# Approximate values from a learned model (not calculations)

Calculations on SiGa (C2/m) with ML-DD-r2SCANH with spin-orbit coupling yield an estimated band gap of 0.77 eV. With ML-DFT-HSE06, we obtain for SrBiMnNbO6 (Pc) an estimated band gap of 3.39 eV. Calculations on Sc5ZnS4 (scandium zinc sulfide) (Immm) with ML-DFT-HSE06 yield an estimated band gap of 0.00 eV. With ML-DFT-HSE06, we obtain for CaAlSiO4F (C2/c) an estimated band gap of 7.38 eV.